We used a machine-learned model to estimate what the named method would give for every value below; these are not calculations or measurements. Some random noise has been added.

The ML-predicted HSE06 number for the pair dissociation energy (energy needed to split the neutral pair into isolated neutral defects) of P at a site normally held by Ge immediately neighbouring one Mo atom in place of a host Ge atom in Ge (Fd-3m) is 1.42 eV.
Entry for a single Bi atom replacing Si at the interface between NbC and Si(001) (remark: an idealized interface): ML-predicted r2SCAN interface segregation energy = about -0.94 eV.
Turning to interstitial C at the interface of Lu3Si5 (AlB2 type with ordered vacancies) on Ge(111) (remark: an idealized interface), the ML-predicted r2SCAN interfacial segregation energy amounts to about -3.03 eV.
Q: What is the ML-predicted r2SCAN+rVV10 separation energy per unit area (after relaxation, impurity kept on the side that minimizes the energy) for the Ru(0001)/δ-MoN-type MoN(10-10) interface with a sheet density of 7.2e14 S atoms per cm² (remark: this method has passed no lab check, and failed one on pairs that react)? A: about 0.7 J/m².
